## tetragonal nickel titanium oxide Ni2TiO4 (space group P4_122, tetragonal), V_O migration, ion charge: -2, path: the easiest
ML-r2SCAN on a learned potential's paths results
migration barrier: 0.92 eV

## triclinic ScGeH3CO3 (space group P1, triclinic), Sc diffusing interstitially, ion charge: 2, path: the easiest
ML-HSE06 on a learned potential's paths results
migration barrier: 1.61 eV